Machine-learning estimates, not calculations

We ran estimated r²SCAN+rVV10 on Fd-3m HfMo2 (100)/R-3m CaCN2 (01-12) (remark: this method failed a lab check: work of separation) and found that its work of separation is 1.52 J/m². When I41/amd MoB (001)/Pnma BaCu2Se2 (001) is calculated with estimated r²SCAN+rVV10 (remark: this method failed a lab check: work of separation), the work of separation is 2.18 J/m². When NiAl(110) on HfSi(111) (FeB structure) is calculated with estimated r²SCAN+rVV10 (remark: this method has passed no lab check, and failed one on pairs that react), the work of separation is 2.85 J/m². We ran estimated r²SCAN+rVV10 on Pm-3m RbAu(110) on Ia-3 La2O3(110) and found that its work of separation is 0.91 J/m². When Fd-3m LiGa (111)/R-3m RbLaS2 (10-11) is calculated with estimated r²SCAN+rVV10 (remark: this method failed a lab check: work of separation), the work of separation is 0.55 J/m². When Pnma Cd2GeAs4 (001)/Pmc21 AlGaN2 (010) [wurtzite (10-10)] is calculated with estimated r²SCAN+rVV10, the work of separation is 0.88 J/m². When Fm-3m Cu (100)/Pm-3n Nb3Ge (110) is calculated with estimated r²SCAN+rVV10, the work of separation is 3.94 J/m². When P-6m2 NbN (10-12)/Fd-3m C (100) is calculated with estimated r²SCAN+rVV10 (remark: this method failed a lab check: work of separation), the work of separation is 5.87 J/m². We ran estimated r²SCAN+rVV10 on Pnma Nb2C (100)/R-3m NaLuS2 (0001) (remark: this method failed a lab check: work of separation) and found that its work of separation is 1.27 J/m². We ran estimated r²SCAN+rVV10 on P63/mcm Sc5Si3 (10-10)/Fd-3m MgAl2O4 (110) (remark: this method failed a lab check: work of separation) and found that its work of separation is 2.51 J/m². We ran estimated r²SCAN+rVV10 on Fm-3m AcH2 (111)/P-6m2 InSe (0001) (remark: this method failed a lab check: work of separation) and found that its work of separation is 1.3 J/m². We ran estimated r²SCAN+rVV10 on Cmcm TlI (111)/Pm-3m CsPbF3 (100) and found that its work of separation is 0.29 J/m². We ran estimated r²SCAN+rVV10 on R-3m B6O (10-11)/I41/amd TbVO4 (110) and found that its work of separation is 2.15 J/m². We ran estimated r²SCAN+rVV10 on P4/nmm TaMoN (001)/R-3m Ti5Al2C3 (0001) and found that its work of separation is 3.54 J/m². We ran estimated r²SCAN+rVV10 on Fm-3m Ca (111)/Pnma BaCu2S2 (100) (remark: this method failed a lab check: work of separation) and found that its work of separation is 1.95 J/m². When C2/m HgCdO2 (100)/Cmcm KCuO2 (110) is calculated with estimated r²SCAN+rVV10, the work of separation is 0.47 J/m². We ran estimated r²SCAN+rVV10 on Fm-3m HfC (100)/Cmc21 Cs2S3 (110) (remark: this method failed a lab check: work of separation) and found that its work of separation is 0.43 J/m². We ran estimated r²SCAN+rVV10 on Pnma Mg2SiO4 (100)/Pnma Ca2Si (100) and found that its work of separation is 1.38 J/m². We ran estimated r²SCAN+rVV10 on Pm-3m CoGa(110) on Fm-3m Fe3Si(100) and found that its work of separation is 3.81 J/m². When Fm-3m Pt(111) on P4/mmm BaNb4O6(001) is calculated with estimated r²SCAN+rVV10, the work of separation is 2.16 J/m². When Pm-3m VIr3(100) on Cmc21 Bi2GeO5(100) is calculated with estimated r²SCAN+rVV10 (remark: this method failed a lab check: work of separation), the work of separation is 3.58 J/m². We ran estimated r²SCAN+rVV10 on CaO (001) (rock salt type) covered by Hf (0001) (remark: this method failed a lab check: a work of adhesion's change between two substrates) and found that its work of separation is 1.03 J/m². When P-6m2 TaN (11-20)/Fm-3m PtSn2 (110) is calculated with estimated r²SCAN+rVV10, the work of separation is 2.17 J/m². We ran estimated r²SCAN+rVV10 on PtSi (111) (MnP type) covered by Pt (111) (remark: this method has passed no lab check, and failed one on pairs that react) and found that its work of separation is 3.65 J/m². When N-terminated TaN (11−21) (ε-TaN structure) covered by Co (0001) is calculated with estimated r²SCAN+rVV10 (remark: this method has passed no lab check, and failed one on pairs that react), the work of separation is 3.37 J/m². When Pm-3m TbMg (111)/Fm-3m HfN (100) is calculated with estimated r²SCAN+rVV10, the work of separation is 1.82 J/m². When I4/m Hf5Te4(110) on Pm-3m AuZn(110) is calculated with estimated r²SCAN+rVV10, the work of separation is 1.4 J/m². We ran estimated r²SCAN+rVV10 on I4/mcm CoSn2 (100)/I4/mmm TiH2 (112) and found that its work of separation is 1.55 J/m². When Fm-3m MgO (100)/Fm-3m Rb2Te (110) is calculated with estimated r²SCAN+rVV10, the work of separation is 0.3 J/m². We ran estimated r²SCAN+rVV10 on F-43m ScPtSb(100) on Pn-3m SiC2N4(100) and found that its work of separation is 1.81 J/m². When Fm-3m Li3Sb (100)/I-43m Ca4Al6O13 (100) is calculated with estimated r²SCAN+rVV10, the work of separation is 1.34 J/m². We ran estimated r²SCAN+rVV10 on Pb(001) on V2C(111) (ζ-Fe2N structure) (remark: this method has passed no lab check, and failed one on pairs that react) and found that its work of separation is 1.97 J/m².